Machine-learning estimates, not calculations

* rhombohedral NaNO3(10-11) deposited on hexagonal AlN(11-20): estimated r²SCAN+rVV10 work of separation 0.75 J/m²
* tetragonal MoO2(001) deposited on tetragonal Ba4As2O(001): estimated r²SCAN+rVV10 (remark: this method failed a lab check: work of separation) work of separation 1.69 J/m²
* Fd-3m HfMo2(111) on P-3m1 SrZn2P2(0001): estimated r²SCAN+rVV10 (remark: this method failed a lab check: work of separation) work of separation 3.02 J/m²
* monoclinic NbSb2(20-1) deposited on α-Cr2O3(01-12): estimated r²SCAN+rVV10 (remark: this method failed a lab check: work of separation) work of separation 1.09 J/m²